Surrogate-model predictions

* monoclinic HfO2 (space group P21/c), N on O's site next to interstitial Ni: ML-predicted DFT-HSE06 (remark: shallow levels aren't counted) transition level above valence band (+3/+2) 1 eV